Predictions of a model fitted to DFT:

ML-r²SCAN gives the interface between Sc5Si3 and Si(100), with interfacial H an energy per unit interface area of 0.71 J m⁻².

ML-HSE06+SOC predicts that the interface of HgCdS (Hg content 37.5%) with InAs on a (001) InAs substrate (remark: this method failed a lab check) has a conduction band offset of the second layer with respect to the first layer of -0.04 eV.